Estimates, from a fitted model

Columns: ML-estimated total thermal conductivity [W m⁻¹ K⁻¹]; ML-estimated θ_D [K]
Cu3NbS3.32Se0.68 = 2.86 286
Mg3Sb1.98P0.02 = 1.60 231
Ca0.93Mg0.07CO3 = 2.40 503
Ba7H6Br4O8 = 1.87 206
PrPS3 = 1.22 263
ZnO0.99S0.01 = 30.1 425
Gd3AlS6 = 1.32 285
BaH4SO6 = 1.08 292
CoZnLa2Se5 = 1.10 238
Ta2MnS6 = 5.6 234
CuCr3CeSb8 = 1.65 249
orthorhombic CdSeCl4 (space group Pmn21, No. 31) = 0.81 159
Co3Sn0.23In1.77S2 = 2.23 350
SrFCaBiS3 = 1.00 257
NiCaSb = 21.8 282
IrAsS = 15.5 391
BaCs3 = 8.0 47.5
AgIn0.28Ga0.72Se2 = 0.61 190
Mg3Si3P5As = 9.8 412
AgCsTe = 0.75 142
MgGeAs2 = 8.4 296
GaLi3P2 = 6.1 503
ZnSbSe = 3.09 219
NaRhSi3O8 = 3.57 480